# Machine-learning estimates for real and hypothetical materials (not calculations)

chalcopyrite-type CuPN2, Co_Cu
functional: ML-HSE06
remark: further charges may be stable
donor level (+/0) above Ev: 2.02 eV